Rough figures, taken from calculations and perturbed at random

m-HfO$_2$, Sc–H defect pair (Sc$_{\mathrm{Hf}}$–H$_{\mathrm{i}}$)
functional: approximate DFT-HSE06
complex binding energy for (Sc$_{\mathrm{Hf}}$–H$_{\mathrm{i}}$)$^{0}$ from Sc$_{\mathrm{Hf}}^{-1}$ + H$_{\mathrm{i}}^{+1}$ (positive means attraction): 0.44 eV